Bi2Te3 monolayer on a Sn(100) electrode by ML-r2SCAN+rVV10 with HSE06 band edges (remark: this method failed a lab check) → electron barrier -0.65 eV
hexagonal DyPtBi (P63/mmc) by ML-DFT (r2SCAN) → plasma frequency 2.58 eV
amorphous Sn0.09Te0.26Se0.65 by ML-r2SCAN+rVV10 (remark: a learned potential made the glass) → Young's modulus 15.7 GPa
orthorhombic Ge13N3 (Amm2) by ML-DFT (r2SCAN) → resistivity at 300 K 63 μΩ cm
rhombohedral ordered MgSe0.8S0.2 (R3m), neutral magnesium monovacancy (V_Mg), Mg-rich by ML-r2SCAN+rVV10 → defect formation energy 5.74 eV
Bi (C2/m), dilute La solute by ML-r2SCAN+rVV10 → heat of solution from its element -1.79 eV
triclinic ordered Hg0.2Mg0.8SnAs2 (P1) by ML-r2SCANh (remark: without LO-TO splitting) → top optical phonon 294 cm⁻¹
amorphous Ge0.25Si0.12As0.12Se0.51 by ML-hybrid DFT (HSE06) (remark: a learned potential made the glass) → estimated gap without tail states 2.09 eV